Values estimated by a neural network for known or invented materials (not simulated directly):

* RuV2P6O21 (space group P2_1/c): ML-r2SCAN shifted to the HSE06 gap birefringence at long wavelengths 0.14
* TlH28C18I2N5 (space group C222_1): ML-r2SCAN+rVV10 shifted to the HSE06 gap birefringence at long wavelengths 0.08
* Fe2Zn11O14 (space group R3m): ML-r2SCAN+U+rVV10 shifted to the HSE06 gap birefringence at long wavelengths 0.012
* RuZn2Cl8 (space group P-1): ML-r2SCAN+rVV10 shifted to the HSE06 gap birefringence at long wavelengths 0.22
* RbTlHgF6 (space group P312): ML-r2SCAN shifted to the HSE06 gap birefringence at long wavelengths 0.04
* RbLaSe2O6 (space group C2/c): ML-r2SCAN+rVV10 shifted to the HSE06 gap birefringence at long wavelengths 0.13
* AgAlHfO4 (space group I-4): ML-r2SCAN shifted to the HSE06 gap birefringence at long wavelengths 0.017
* RaClF (space group P4/nmm): ML-r2SCAN+rVV10 shifted to the HSE06 gap birefringence at long wavelengths 0.007
* Pd2KS3 (space group R-3m): ML-r2SCAN shifted to the HSE06 gap birefringence at long wavelengths 0.7
* Rb3CoF6 (rubidium hexafluorocobaltate(III)) (space group I4/mmm): ML-r2SCAN+U shifted to the HSE06 gap birefringence at long wavelengths 0.010
* Co2V3H4O9 (space group C2/m): ML-r2SCAN+U shifted to the HSE06 gap birefringence at long wavelengths 0.14
* AgUGe2O6 (space group P2/c): ML-r2SCAN+U shifted to the HSE06 gap birefringence at long wavelengths 0.06
* BaLaAuTe2Se (space group Cmcm): ML-r2SCAN+rVV10 shifted to the HSE06 gap birefringence at long wavelengths 0.07
* Ho3AgSe5 (space group C2/m): ML-r2SCAN+rVV10 shifted to the HSE06 gap birefringence at long wavelengths 0.07
* Sr3Na2Si3O10 (space group C2/c): ML-r2SCAN shifted to the HSE06 gap birefringence at long wavelengths 0.010
* RbFeP2O6F2 (space group P21/c): ML-r2SCAN+U shifted to the HSE06 gap birefringence at long wavelengths 0.05
* Ca4Fe2Se4S3 (space group Cmc21): ML-r2SCAN shifted to the HSE06 gap birefringence at long wavelengths 0.15
* K2PH (space group Pnma): ML-r2SCAN+rVV10 shifted to the HSE06 gap birefringence at long wavelengths 0.13
* WSb2O6 (space group P-1): ML-r2SCAN shifted to the HSE06 gap birefringence at long wavelengths 0.16
* K5SbO4F2 (space group Amm2): ML-r2SCAN shifted to the HSE06 gap birefringence at long wavelengths 0.007
* WMnMg2O6 (space group P2_1/c): ML-r2SCAN+U shifted to the HSE06 gap birefringence at long wavelengths 0.07
* Ag2MgGeSe4 (space group I-42m): ML-r2SCAN+rVV10 shifted to the HSE06 gap birefringence at long wavelengths 0.10
* Fr3Ce(PO4)2 (space group P-3m1): ML-r2SCAN+U shifted to the HSE06 gap birefringence at long wavelengths 0.009
* PtS2CoO8 (space group Cmmm): ML-r2SCAN+U shifted to the HSE06 gap birefringence at long wavelengths 0.16